Estimates for ideal, clean interfaces

α-MoB-type tungsten monoboride (110) covered by lanthanum(001)
functional: estimated r2SCAN+rVV10
remark: this method has passed no lab check, and failed one on pairs that react
work of separation W<sub>sep</sub>: 2.91 J/m²

tetragonal Ba<sub>3</sub>TiS<sub>5</sub>(001)/monoclinic gallium oxide (100) junction
functional: estimated r2SCAN+rVV10
work of separation W<sub>sep</sub>: 0.76 J/m²

orthorhombic chromium monoboride (010)/monoclinic CuAl(11-2) junction
functional: estimated r2SCAN+rVV10
work of separation W<sub>sep</sub>: 3.93 J/m²

tetragonal copper gallium sulfide (110)/cubic cesium tellurium chloride (110) junction
functional: estimated r2SCAN+rVV10
work of separation W<sub>sep</sub>: 0.33 J/m²

R-3m B13C2(01-12) on Pm-3m FeCo(110)
functional: estimated r2SCAN+rVV10
work of separation W<sub>sep</sub>: 4 J/m²

tetragonal dizirconium silicide (211)/hexagonal technetium(0001) junction
functional: estimated r2SCAN+rVV10
work of separation W<sub>sep</sub>: 4.16 J/m²

Pm-3m FeRh(110) on Cmcm NiB(010)
functional: estimated r2SCAN+rVV10
work of separation W<sub>sep</sub>: 3.58 J/m²

P63/mmc Ta2AlC(0001) on Pm-3m NdCd(111)
functional: estimated r2SCAN+rVV10
work of separation W<sub>sep</sub>: 3.28 J/m²

Immm CsS(011) on P-62m CaP(10-10)
functional: estimated r2SCAN+rVV10
work of separation W<sub>sep</sub>: 0.53 J/m²

Pd(001) on CaTiO3(100) (orthorhombic perovskite structure)
functional: estimated r2SCAN+rVV10
remark: this method failed a lab check: a work of adhesion's change between two substrates
work of separation W<sub>sep</sub>: 1.09 J/m²

orthorhombic copper germanium telluride (010)/cubic ScPd<sub>3</sub>(100) junction
functional: estimated r2SCAN+rVV10
work of separation W<sub>sep</sub>: 1.89 J/m²

Im-3m Fe(100) on Fm-3m Al(111)
functional: estimated r2SCAN+rVV10
work of separation W<sub>sep</sub>: 4.21 J/m²

tetragonal cobalt distannide (100)/orthorhombic chrome carbide (101) junction
functional: estimated r2SCAN+rVV10
work of separation W<sub>sep</sub>: 2.53 J/m²

cubic magnesium ditelluride (110)/tetragonal InGaAs<sub>2</sub>(100) [zincblende (110)] junction
functional: estimated r2SCAN+rVV10
work of separation W<sub>sep</sub>: 0.66 J/m²

tetragonal tungsten disilicide (001)/tetragonal molybdenum disilicide (101) junction
functional: estimated r2SCAN+rVV10
work of separation W<sub>sep</sub>: 3.22 J/m²

cubic calcium(110)/tetragonal Zr<sub>3</sub>GeO<sub>8</sub>(101) junction
functional: estimated r2SCAN+rVV10
remark: this method failed a lab check: work of separation
work of separation W<sub>sep</sub>: 2.19 J/m²